Rough figures, taken from calculations and perturbed at random

Formula	Symmetry	System	Method	0/-1 level relative to the VBM [eV]
monoclinic HfO2	P21/c	Lu on Hf's site next to a vacancy of O	approximate HSE06	3.83